Machine-learning estimates, not calculations

Crystal	Case	Method	E_bind (energy cost of separating the pair) for neutral defects [eV]
periclase (MgO)	Ga_Mg–Sc_Mg complex	ML-predicted HSE06	1.5